{"compound": "Ba6SnNb4O18", "space_group": "R-3m", "system": "N on O's site", "method": "ML-DFT-HSE06", "remark": "further charges may be stable", "transition level above valence band (0/-1) [eV]": 1.64}
{"compound": "BaTe₂", "space_group": "I4/mcm, tetragonal", "system": "Sb_Te", "method": "ML-DFT-HSE06", "remark": "further charges may be stable", "transition level above valence band (0/-1) [eV]": 0.24}